ZrTe2 [P42/mnm], neutral Zr vacancy, Zr-rich / ML-r2SCAN / formation energy 4.43 eV
Na3Ga2V3O12 [Ia-3d], neutral O vacancy, O-rich / ML-r²SCAN+U / formation energy 5.01 eV